- Fe3MnC2O11 (C2/c): ML-r2SCAN+U log moment slope with log volume 0.18